These calculated values have been blurred a little, so none is exact.

Modelling a Sb-vacancy complex in Si-I (remark: at or just beyond a band edge in HSE06) with approximate r²SCAN, one finds that the (2+/+) CTL above the VBM is about -0.67 eV.
Within approximate r2SCAN+rVV10, the work of interfacial separation per unit area for the TiSi-terminated Mn5Si3-structured Ti5Si3(10−11)–Cu(001) interface comes to 2.88 J/m².
If you need the Wad (unrelaxed) for monolayer GaTe on Td-MoTe2, approximate r2SCAN+rVV10 gives 0.29 J/m².
For the grain boundary segregation energy per defect for a Σ5(210) grain boundary in Mo with vacancies at both the loose and tight sites, the approximate LDA (VASP, on a learned potential's structure, relaxed ang: 4) value is about -2.69 eV.
According to approximate HSE, the complex binding energy (> 0 is attractive) for (V_N-H_i)[+] formed from V_N[+] + H_i[0] for an interstitial H atom neighboring a N vacancy in cubic BN (remark: v_N–H_i can rearrange into a lower defect; v_N can rearrange into a lower defect) equals about 4.2 eV.
Question: For La on Hf's site next to Mg on Hf's site in HfO2 (Pca21) (remark: the host may rearrange around Mg_Hf(0)), what is the complex binding energy (> 0 is attractive) for neutral defects in approximate HSE? Answer: 0.93 eV.
The approximate r2SCAN (Ansatz, on a learned potential's structure, coarse mesh) prediction for the grain boundary segregation energy per defect of a Σ9(114) grain boundary in Cu with S for its roomy atom is -0.11 eV.
Within approximate HSE, the (-/2-) CTL above the VBM for a Si vacancy neighboring O substituting for C in 4H-SiC comes to about 2.22 eV.
Approximate HSE06+SOC n-SBH change for the tin interstitial at site 2 (2 Ti and 6 Si neighbours) in an amorphous Ti0.33Si0.67 contact layer on silicon (sample 3): about -0.12 eV.
Density functional theory with approximate HSE puts the partition energy ΔE_part (in Ge relative to in Si) for Sn in place of Ge or Si at the interface of Ge on Si(110) (1.59×10¹⁴ per cm²) at 0.00 eV.
For the hole barrier from Hg0.3125Zn0.6875Se0.9375Te0.0625 into Hg0.3125Cd0.6875S0.875Te0.125 for the Hg0.3125Zn0.6875Se0.9375Te0.0625–Hg0.3125Cd0.6875S0.875Te0.125 heterointerface, coherently strained to (001)-oriented InP, the approximate HSE06+SOC value is 0.34 eV.
In the case of Ta substituting for Hf neighboring C substituting for O in HfO2 (hafnium oxide) (Pca21, #29) (remark: the host may rearrange around C_O–Ta_Hf(+5)), the metastable (5+/4+) CTL below the CBM from approximate HSE is about 2.49 eV.
The approximate r²SCAN prediction for the site energy when replacing a host atom in the second silicon atomic layer, with the main interface site taken as zero of the Ge/Si(001) heterojunction with S on an interfacial Ge or Si site (1.69×10¹⁴ atoms/cm²) is 0.08 eV.
Method: approximate HSE; property: complex binding energy (> 0 is attractive) for (Ta_Hf-V_Hf)[4-] formed from Ta_Hf[0] + V_Hf[4-]; structure: a Hf vacancy neighboring Ta substituting for Hf in ordered Hf0.5Zr0.5O2 (Pc, #7, long-range-ordered alloy) (remark: Ta_Hf–v_Hf(-4) may not be converged; v_Hf can rearrange into a lower defect); value: 0.7 eV.
Entry for Y substituting for La neighboring Y substituting for La in hexagonal La2O3 (P-3m1, #164) (remark: a level of Y_La(-1) may be missing): approximate HSE complex binding energy (> 0 is attractive) for Fermi energy at the conduction band edge = about -0.11 eV.
Estimated metastable (-/2-) CTL below the CBM for an oxygen divacancy in zircon-type ZrSiO4 (approximate HSE): 0.91 eV.
The predicted 3D migration barrier for diffusion of the C_O-V_O complex in tetragonal SrTiO3 (neutral), using approximate r²SCAN, is 2.6 eV.
